Machine-learned estimates follow: all values approximate what the named method would give, and none is a calculation or measurement. Some random noise has been added.

We report the ML-r²SCAN work of separation after relaxation for an overlayer of Cu(001) on HfO₂(110) (polar orthorhombic hafnia structure) with 9.6e14 fluorine atoms per square centimetre at the buried interface (remark: not checked against measurements) as about 1.2 J/m2.
The segregation energy (energy change on moving the dopant from inside the semiconductor to its most stable interface site) obtained with ML-r²SCAN for SnO₂ on Si(001) with a single nitrogen atom replacing Si at the interface (remark: an idealized interface; a learned potential made the glass) is about -2.4 eV.
The predicted binding energy (positive if they attract) (between neutral defects) for vanadium incorporated on the Zn sublattice neighboring Ga incorporated on the Zn sublattice in OZn, using ML-HSE06, is about 0.4 eV.
[ML-r2SCAN+rVV10] The impurity-modified work of separation for In(101) bonded to ZrC(001) (rock salt structure) with nitrogen at a dose of 1.1e15 cm^-2 in between (remark: this method has passed no lab check, and failed one on pairs that react) is about 0.7 J/m2.
ML-HSE06 | a Cu–Nb defect pair (Cu(i)–Nb(Ge)) in α-Ge | binding energy of the complex (> 0 is attractive) for neutral pair from neutral constituents | about 2.1 eV
The pairing energy (neutral pair from neutral constituents, positive = bound) obtained with ML-HSE06 for a complex of substitutional magnesium and substitutional magnesium in diamond-cubic germanium is about 1.72 eV.
Based on ML-HSE06, the binding energy Eb (positive if bound) for neutral defects for the sulfur–chlorine complex (S_P–Cl_i) in InP is estimated at about 1.6 eV.
System: a defect pair of a substitutional Au atom and an interstitial Pd atom (Au(Ge)–Pdᵢ) in diamond-cubic germanium (Fd3̄m); functional: ML-HSE06; complex binding energy (neutral defects, > 0 is attractive): 0.75 eV.
For a system consisting of substitutional antimony placed at the NbC-on-Si(001) interface (remark: an idealized interface), the ML-r²SCAN interfacial segregation energy (energy at the preferred interface site, taking the semiconductor interior as zero) is -0.77 eV.
In the case of an overlayer of Sb(0001) on LaOBr(001) (matlockite structure) with manganese at an areal density of 2.9 nm^-2 at the buried interface (remark: this method failed a lab check: a work of adhesion's change between two substrates), the work of adhesion (energy per area to part the interface into relaxed surfaces, leaving the impurity where the energy is lower) from ML-r2SCAN+rVV10 is 0.4 J/m2.
Note on an interface holding 13.8 carbon atoms per square nanometre between Au(111) and SrMoO₄(001) (scheelite structure) (remark: this method failed a lab check: a work of adhesion's change between two substrates): separation energy per unit area (after relaxation, impurity kept on the side that minimizes the energy) with ML-r2SCAN+rVV10 is 0.4 J/m2.
Applied to the Cr(110)/VC(001) (rock salt structure) interface after the addition of chlorine at a dose of 1.3e15 cm^-2 (remark: this method has passed no lab check, and failed one on pairs that react), ML-r2SCAN+rVV10 gives the separation energy per unit area (after relaxation, impurity kept on the side that minimizes the energy) as 0.49 J/m2.
The ML-r²SCAN value of the separation energy per unit area (after relaxation, impurity kept on the side that minimizes the energy) for Ag(001) deposited over aluminum at an areal density of 13.7 nm^-2 on TiN(001) (rock salt structure) (remark: not checked against measurements) is 1.2 J/m2.
The sequential binding energy (energy with which the preformed neutral cluster holds one further neutral interstitial) for ruthenium at an interstitial site trapped by a vacancy whose nearest neighbours include three Ge in Si-I, according to ML-HSE06, is 3.74 eV.
Q: What is the ML-HSE06 binding energy (positive if they attract) (between neutral defects) for a pair made of an As substitutional on Si and interstitial Cu in zinc-blende Si₀.₅Ge₀.₅ (ordered arrangement of the alloy atoms)? A: about 0.4 eV.
For reference, the ML-r2SCAN+rVV10 work of separation (relaxed, with the impurity staying on whichever surface gives the lower energy) for Nb(110)/ZrO₂(210) (polar orthorhombic hafnia structure) with boron at a dose of 8.6e14 cm^-2 between film and substrate (remark: this method failed a lab check: a work of adhesion's change between two substrates) is 1.8 J/m2.
Property: relaxed work of adhesion; system: the Pd(111)-on-VB(111) (CrB structure) interface carrying a sheet density of 2.9e14 boron atoms per cm² (remark: not checked against measurements); ML-r²SCAN value: 3.5 J/m2.
